GeMg₂P₄Sn (space group I4̄), Na(Ge), in the growth that favours it most; ML-r2SCAN with HSE06 band edges (remark: further charges may be stable); defect formation energy at mid-gap: 2.9 eV
Be₂H₁₁IrMg₃Ru (space group P1̄), Va(H), in the growth that favours it most; ML-r2SCAN with HSE06 band edges (remark: further charges may be stable); defect formation energy at mid-gap: 0.8 eV
NaCaSiO3(OH) (space group P21), Cl on O's site, in the growth that favours it most; ML-r2SCAN with HSE06 band edges (remark: further charges may be stable); defect formation energy at mid-gap: 2.9 eV
Ge₃Ir₂S₃ (space group R3̄), As(S), in the growth that favours it most; ML-r2SCAN with HSE06 band edges (remark: further charges may be stable); defect formation energy at mid-gap: -0.3 eV